Learned estimates of DFT results for real and hypothetical materials (not calculations).

Crystal & Symmetry & Functional & Modulus of rigidity (G) [GPa] \\
\hline
Zr2Ta2CN3 & R-3m & ML-DFT (r2SCAN) & 171 \\
Er2 Mn6 Mo9 Sm6 & I4/mmm & ML-DFT (r2SCAN) & 39 \\
Hg15Cd16MoO16Ru16 & P1 & ML-DFT (r2SCAN) & 22 \\
Cu3 Ga4 In12 Mg9 P4 S24 & Pc & ML-DFT (r2SCAN) & 24 \\